Machine-learning estimates for real and hypothetical materials.

compound  space group  system  theory  result
Zr6Ti2BiSe6S4  Imm2  -  ML-r2SCAN, quasi-harmonic to first order  mean linear thermal expansion at 300 K by r2SCAN 10.2 10⁻⁶/K
tungsten oxide (WO3)  P63cm  (10-10) surface  ML-r²SCAN  ionization potential 8.37 eV